1. tin hafnium phosphorus oxynitride glass (Sn0.38Hf0.33P0.29O1.095N0.7): ML-r²SCAN with HSE06's shift (remark: a learned potential made the glass; this method failed a lab check) estimated optical band gap (Tauc) 3.24 eV
2. Zr0.7Y0.3O1.85 glass: ML-r²SCAN with HSE06's shift (remark: a learned potential made the glass; this method failed a lab check) estimated optical band gap (Tauc) 5.17 eV
3. amorphous Si65Al20Zr15 oxynitride with 52% N: ML-r²SCAN with HSE06's shift (remark: a learned potential made the glass; this method failed a lab check) estimated optical band gap (Tauc) 3.79 eV
4. boron hafnium oxynitride glass (B0.65Hf0.35O0.873N0.535): ML-r²SCAN with HSE06's shift (remark: a learned potential made the glass; this method failed a lab check) estimated optical band gap (Tauc) 4.20 eV